formula, symmetry, case, functional, remark, result
CaAgPO4, Cmcm, -, ML-HSE06, -, estimated band gap 3.7 eV
Pd7IrO16, Immm, (100) surface, ML-r2SCAN, -, work function 6.8 eV
lanthanum in rhodium at 900 K, -, -, ML-r2SCAN, -, free energy of segregation to grain boundaries -1.8 eV
TaVMoSi6, P2, -, ML-r2SCAN, -, estimated band gap 0.0 eV
WMgSr2O6, "Fm-3m, #225", Sr_{i}, ML-HSE06, further charges may be stable, transition level above valence band (+1/0) 4.1 eV
GaTlAlNaK4F12, "Fm-3m, #225", -, ML-r2SCAN, without LO-TO splitting, top optical phonon 624 cm-1
Cd6BeNd6O16, "C2/m, #12", -, ML-r2SCAN, 4f levels left out, estimated band gap 2.1 eV
CuAlCOCl4, P-1, (130) surface, ML-r2SCAN, -, ionization energy 7.1 eV